ML estimates:

We ran ML-r2SCAN+rVV10 on a (100) slab of Ca6Te3O2 in I4/mmm, no. 139 and found that its tensile surface stress averaged over directions is 0.99 N/m. We ran ML-r²SCAN on Mg2ZnCrN4 in I-42m, no. 121 and found that its hole Frohlich coupling is 1.23. When Nd3Mn2InSeS7 in Cmc21 is calculated with ML-r2SCAN and HSE06, the strongest infrared line's intensity is 932 km/mol. We ran ML-r²SCAN on YCa4Au5 in P4/mmm and found that its reflectance (dip in reflectance) is 29.7 %.